Surrogate-model predictions

Task: estimate the ML-estimated HSE06 result for W substituting for Hf and an extra K atom between lattice sites side by side in o-HfO2 in Pca21.
Answer: binding energy (Fermi level at mid-gap) 0.16 eV

Task: estimate the ML-estimated HSE06 result for the Cl_C substitutional defect as a nearest neighbour of the Zn_Si substitutional defect in 4H-SiC.
Answer: fixed-charge binding energy for Cl_C(+3) + Zn_Si(-2) → Cl_C–Zn_Si(+1) 3.84 eV

Q: What does surrogate HSE06 give for Si on Zn's site next to interstitial Cr in wurtzite ZnO in P63mc?
A: The binding energy (positive if they attract) (between neutral defects) is 0.19 eV.

Task: estimate the ML-predicted HSE06 result for interstitial C atoms in the -2 charge state in tetragonal ZrO2.
Answer: energy barrier for diffusion (excluding formation) 1.59 eV

Q: What does ML-HSE06 give for a Ca_Si substitution paired with a vacant oxygen site in low quartz (SiO2)?
A: The energy released by the reaction Ca_Si(0) + v_O(0) → Ca_Si–v_O(0) is 5.56 eV.

Q: What does ML-HSE06 give for the Al_Hf substitutional defect and Zn on the Zr sublattice on neighbouring sites in Hf0.5Zr0.5O2 in hafnia's polar orthorhombic form, with Hf and Zr in alternate (001) planes (remark: shallow levels aren't counted)?
A: The 0/-1 level relative to the VBM is 1 eV.

Task: estimate the ML-estimated HSE06 result for interstitial O and the Cr_i defect side by side in beta-Si3N4 (remark: shallow levels aren't counted).
Answer: (-1/-2) level measured from the valence band maximum 4.88 eV

Q: What does surrogate HSE06 give for the Pd_Si-Sn_Si complex in diamond cubic Si in Fd-3m (remark: shallow levels aren't counted)?
A: The energy of the +2/+1 transition above the valence band top is 0.05 eV.